calcium aluminum oxide (Ca$_{3}$Al$_{8}$O$_{12}$) (P-1, No. 2) (at 300 K) was studied in ML-r²SCAN, where its lattice thermal conductivity κ$_{l}$ in the absence of isotopic disorder equals 7 W/(m K).